These calculated values have been blurred a little, so none is exact

Within approximate HSE06, the nearest-neighbour configuration of a single Mg atom replacing Hf and one Si atom in place of a host Hf atom in monoclinic HfO2 (remark: some electrons of Mg_Hf–Si_Hf(-3) may be the host's own; some electrons of Mg_Hf–Si_Hf(-4) may be the host's own; Mg_Hf–Si_Hf(-4) may not be converged) is found to have an energy of the -3/-4 transition below the conduction band bottom of 0.68 eV.